{"compound": "Tb2Ti3Si4", "space_group": "C2/m", "method": "ML-HSE", "remark": "4f levels left out", "predicted band gap [eV]": 0.00}
{"compound": "CdF(OH) homobilayer", "method": "ML-r²SCAN+rVV10", "remark": "this method failed a lab check", "work of separation [J/m²]": 0.547}
{"compound": "Sc3SnO", "space_group": "Pm-3m", "method": "ML-r²SCAN", "predicted band gap [eV]": 0.00}
{"compound": "C30H37NO6", "space_group": "P1", "method": "ML-r²SCAN", "electronic permittivity": 2.60}
{"compound": "amorphous Si42Ca28La27Ni3 oxynitride with 10% N", "method": "ML-r²SCAN with HSE06's shift", "remark": "a learned potential made the glass; this method failed a lab check", "predicted Tauc gap [eV]": 4.88}
{"compound": "NiLa2Au", "space_group": "Pmmm", "method": "ML-r²SCAN", "plasma frequency [eV]": 4.59}
{"compound": "KYMg4Se6", "space_group": "P-3m1", "method": "ML-r²SCAN", "static dielectric constant": 9.0}
{"compound": "a-B2O3–Al2O3–SiO2–MgO (60.7 mol% B2O3, 17.9 mol% Al2O3, 12.5 mol% SiO2, 8.9 mol% MgO)", "method": "ML-r²SCAN", "remark": "a learned potential made the glass", "static dielectric constant": 4.36}